Estimates, from a fitted model

compound | ML-estimated Young's modulus [gigapascals]
B9Mo3S22: 27.6
Li2.2Co5.8B2: 165
Ti0.46W0.54C: 518
SrH2O2: 48.4
GdFeC2: 201
Y2Er2Tm2Ge6O21: 155
Ti6H4C7Si3: 243
Mg0.98Li0.02: 46.1
CePt2: 168
TiC2: 328
Ba0.92Ni4Sb1.2Sn10.8: 101
Rb8PdO6: 35.6
Ni3.04Al0.88V0.032Ta0.048: 218
Ta0.09V0.91C: 462
Mn0.05Cd0.95As2Ge (I-42d): 74
Ag2O0.98S0.02: 22.1
CaSc2: 47.6
Ti0.92Sn0.08O0.98: 240
Ag3Pb: 60
Ti0.92Cu0.08 (Fm-3m): 94
KAgMoH4O6: 27.2
Ti0.87Hf0.13C: 445
HfZrNbTiCrC5: 420
Zr4AgH5N2: 162